Within ML-r2SCAN meta-GGA, PtSeS (P3m1) is found to have an electron effective mass m* of 0.41 m_0.

Within ML-r2SCAN meta-GGA, Na2PtRh2O6 (C2/m) is found to have an electron effective mass m* of 2.18 m_0.

Ba3P4O13 (barium tetraphosphate) (P1) was studied in ML-r2SCAN meta-GGA, where its electron effective mass m* equals 0.51 m_0.

Within ML-r2SCAN+rVV10, C14H19Pt (P-1) is found to have an electron effective mass m* of 4.4 m_0.

C20H32Ag2Bi6O6P2 (P-1) was studied in ML-r2SCAN+rVV10, where its electron effective mass m* equals 1.71 m_0.

N21H14BrFO2 (P-1) was studied in ML-r2SCAN+rVV10, where its electron effective mass m* equals 16.0 m_0.

Within ML-r2SCAN meta-GGA, NaSrNpO4 (I4mm) is found to have an electron effective mass m* of 5.4 m_0.

Ca2AcHfNpN6 (I4mm) was studied in ML-r2SCAN meta-GGA, where its electron effective mass m* equals 14.8 m_0.

Within ML-r2SCAN+U, BaHfMn2O5 (P4/mmm) is found to have an electron effective mass m* of 0.57 m_0.

SnAs4Se7 (P-3m1) was studied in ML-r2SCAN+rVV10, where its electron effective mass m* equals 0.186 m_0.

USe2Br2 (P-1) was studied in ML-r2SCAN+rVV10, where its electron effective mass m* equals 16.4 m_0.

Cs2RbMnCl6 (Ima2) was studied in ML-r2SCAN+U+rVV10, where its electron effective mass m* equals 4.2 m_0.